Neural-network predictions for real and hypothetical materials:

ML-r²SCAN run on hexagonal Hf₃Pb₃C₅ in P6₃/mmc, #194, Pb–Hf exchange defect, charge: 0 finished: close anti-site pair energy = 4.4 eV
ML-r²SCAN run on orthorhombic AuAlSeS in I2₁2₁2₁, #24, Al–Au exchange defect, charge: 0 finished: close anti-site pair energy = 2.1 eV